Approximate values: calculated results with some random noise added.

Approximate DFT-r2SCAN predicts the free energy of grain boundary segregation for Al in the Pd matrix (T = 800 K) to be about -0.08 eV.
[approximate DFT-r2SCAN] The free energy of grain boundary segregation for Ru in the Rh matrix (T = 550 K) is 0.14 eV.
Density functional theory with approximate DFT-r2SCAN puts the free energy of grain boundary segregation for S in the Al matrix (T = 600 K) at about -1.24 eV.
Applied to O in Au at 550 K, approximate DFT-r2SCAN gives the free energy of grain boundary segregation as about -0.5 eV.
Our approximate DFT-r2SCAN estimate of the free energy of grain boundary segregation for Pd in Ti at 600 K is about -0.24 eV.
Next is Na in the W matrix (T = 850 K), where approximate DFT-r2SCAN puts the free energy of grain boundary segregation at about -1.18 eV.
